Learned estimates of DFT results for materials that may not exist (not simulated directly):

Crystal & Symmetry & Case & Functional & Remark & Result \\
\hline
Cu2CdGe3Se8 & C2 & - & ML-DFT (r2SCAN) & - & formation energy -0.36 eV per atom \\
HgCrWO6 & C2/c & - & ML-DFT (r2SCAN) & - & predicted band gap 0.49 eV \\
amorphous Zn81Ga14Si5 oxide & - & - & ML-r2SCAN+rVV10 & a learned potential made the glass & formation energy -1.72 eV/atom \\
In4KAs3 & P-3m1 & - & ML-hybrid DFT (HSE06) & - & predicted band gap 0.21 eV \\
single-layer MoS2 on a Mg(0001) electrode & - & - & ML-r2SCAN+rVV10 with HSE06 band edges & this method failed a lab check & electron barrier 0.39 eV \\
In3Pt3Ge4 (310) & Im-3m & - & ML-DFT (r2SCAN) & - & surface energy 0.74 J/m² \\
tetragonal AgGaSe2(101)/tetragonal CuGaS2(110) interface & - & - & ML-r2SCAN+rVV10 & this method failed a lab check & work of separation 0.59 J/m² \\
Sr2GeO4 & P21/c & at 300 K & ML-DFT (r2SCAN) & - & isotopically pure lattice thermal conductivity 1.89 W/(m K) \\
amorphous Pr0.6Tm0.4O1.09N0.27/4H-SiC stack & - & - & ML-r2SCAN with hybrid band edges & a learned potential made the glass; this method failed a lab check; 4f levels left out & electron barrier -0.20 eV \\
Al2Mg3Ca7I4 & P4mm & - & ML-DFT (r2SCAN) & - & phonon-limited resistivity at 300 K 53 μΩ cm \\
BeCd3O4 & Pmn2_1 & - & ML-DFT (r2SCAN) & - & electronic permittivity by r2SCAN 4.88 \\
Ge2Si4As & P-3m1 & - & ML-r2SCAN+rVV10 & - & bulk modulus 53 GPa \\